Properties predicted by machine learning for possibly hypothetical materials (not first-principles results):

With ML-RPBE, we obtain for a (0001)-oriented MgNb₁₅Ge₉C₂ surface (space group P6₃/mmc, no. 194) a ΔE_H (RPBE) of -0.87 eV.
Calculations on a (10-11)-oriented surface of molybdenum silicide Mo₃Si₄ (space group R-3, no. 148) with ML-RPBE yield a ΔE_C (RPBE) of 2.37 eV.
With ML-RPBE, we obtain for a (111)-oriented surface of lutetium sulfide Lu₂S₃ (space group Ia-3, no. 206) a ΔE_H (RPBE) of 0.93 eV.
With an ML model of the study of adsorption in HSE06+D4 (starting from r²SCAN's structures), we obtain for a (010)-oriented surface of YZnAu intermetallic (space group Cmcm, no. 63) a HSE06+D4 adsorption energy of sulfur of -2.79 eV.